- Ru (0001)/1L GeSe contact: ML-r²SCAN+rVV10 unrelaxed work of separation 2.51 J/m²
- OsP$_{2}$ (101) [Pnnm]/BaAgP (10$\bar{1}$0) [P6$_{3}$/mmc] stack: ML-r²SCAN+rVV10 with HSE06 band edges valence offset (film less substrate) -0.62 eV
- non-crystalline AsTeS (atomic ratio As:Te:S = 8:84:8): ML-r²SCAN+D3 (remark: a learned potential made the glass) formation energy 0.12 eV/atom
- GaHf$_{2}$O$_{4}$ [R3m]: ML-r2SCAN meta-GGA bulk modulus 89 GPa
- CsNi$_{2}$B$_{2}$ [I4/mmm], (112) face: ML-r²SCAN+rVV10 surface energy 0.69 J/m2
- amorphous Zr78Ge12Si10 oxide: ML-r²SCAN+rVV10 (remark: a learned potential made the glass) formation energy -3.36 eV/atom
- La$_{2}$Si$_{2}$O$_{7}$ (011) [P2$_{1}$/c]/TiO$_{2}$ (101) [I4$_{1}$/amd] stack: ML-r²SCAN+rVV10 with HSE06 band edges valence offset (film less substrate) 0.53 eV
- CaCu$_{2}$Sn$_{4}$Pt$_{5}$ [I4/mmm], (213) face: ML-r2SCAN meta-GGA work function 4.26 eV
- In$_{6}$Ga$_{2}$Bi [C2/m]: ML-r2SCAN meta-GGA formation energy 0.07 eV/atom
- Ca$_{2}$SnO$_{4}$ [Pbam], La-for-Ca substitution (La$_{\mathrm{Ca}}$), in the growth environment that most promotes this defect: ML-r²SCAN with HSE06 band edges (remark: further charges may be stable) formation energy with Fermi level in mid gap -0.56 eV
- Hf6Zr2Co6MoRu [P4/mmm]: ML-r2SCAN meta-GGA formation energy -0.36 eV/atom
- Mg$_{3}$SSe$_{2}$ [Cmc2$_{1}$]: ML-r2SCAN meta-GGA electronic permittivity by r2SCAN 4.08
- EuICl [Pna2$_{1}$], (010) face: ML-r²SCAN+rVV10 ionization energy 3.27 eV
- ordered Zr$_{0.75}$Ti$_{0.25}$C [Pm$\bar{3}$m], (100) face: ML-RPBE adsorption energy of C by RPBE 1.91 eV
- CuRh$_{2}$Te$_{4}$ [Fd$\bar{3}$m], (331) face: ML-RPBE adsorption energy of CH3 by RPBE 0.99 eV
- CaNi$_{4}$Pd [Cmmm], (110) face: ML-r2SCAN meta-GGA work function 3.31 eV
- interface of GaAs$_{1-x}$Sb$_{x}$ (x = 0.5) with In$_{x}$Ga$_{1-x}$Sb (x = 0.1875), pseudomorphic on GaAs(001): ML-HSE06 with spin–orbit coupling (remark: this method failed a lab check) hole barrier from the first layer into the second -0.59 eV
- WAl$_{6}$ [Cmcm]: ML-r2SCAN meta-GGA plasma frequency 3.35 eV
- RbCuCrF$_{6}$ [C2/c], evaluated at temperature T = 300 K: ML-r²SCAN+U isotopically pure lattice thermal conductivity 1.20 W/(m K)
- Be2Ge2Sb3P [C2], Be and Ge on each other's sites, charge: 0: ML-r2SCAN meta-GGA energy to exchange two nearby atoms 0.83 eV
- HfMo2O8 [C2/c], Eu on Hf's site, in the growth that favours it most: ML-r²SCAN with HSE06 band edges (remark: further charges may be stable) formation energy with Fermi level in mid gap 1.51 eV
- amorphous B35N51H14 at 2.262 g/cm³: ML-r²SCAN+rVV10 (remark: a learned potential made the glass) Young's modulus 180 GPa
- Co$_{4}$Ru$_{8}$Ga$_{3}$P [I$\bar{4}$m2]: ML-r2SCAN meta-GGA plasma frequency 3.22 eV
- Nb$_{2}$Se$_{3}$ (10$\bar{1}$) [P2$_{1}$/m]/YAlO$_{3}$ (001) [Pnma]: ML-r²SCAN+rVV10 with HSE06 band edges (remark: this method failed a lab check) electron barrier 4.18 eV
- La$_{2}$Sc$_{3}$O$_{7}$ [C2/m]: ML-r2SCAN meta-GGA predicted band gap 0.00 eV
- TaV$_{2}$O$_{6}$ [Pc]: ML-r²SCAN+U formation energy -2.79 eV/atom
- Na2TiSi4O11·2H2O [P21/c], (010) surface: ML-r2SCAN meta-GGA surface energy 0.57 J/m2
- Ir [Fm$\bar{3}$m], dilute Cu dopant: ML-r2SCAN meta-GGA heat of solution from its element 0.48 eV
- non-crystalline Sr–La–Al–O (16.5 at.% Sr, 16 at.% La, 10.8 at.% Al and 56.7 at.% O): ML-r2SCAN meta-GGA (remark: a learned potential made the glass) predicted gap with tail states 3.65 eV
- Ca4GaNbO8 [P21/c]: ML-r2SCAN meta-GGA (remark: without LO-TO splitting) highest zone-center phonon frequency 809 cm-1
- Ba$_{7}$Ti$_{2}$Mn$_{7}$Co$_{7}$SiB$_{14}$ [I$\bar{4}$m2]: ML-r2SCAN meta-GGA plasma frequency 1.75 eV
- Dy$_{3}$Ag$_{6}$Sn$_{5}$ [Immm]: ML-r²SCAN+rVV10 (remark: 4f levels left out) predicted band gap 0.00 eV